Compound, Space group, Method, Result
Be3ZnSe3Cl14, "P6_3/mmc, no. 194", ML-r2SCAN, estimated band gap 2.5 eV
W with Be in solid solution (650 K), -, ML-r2SCAN, GB segregation free energy -1.9 eV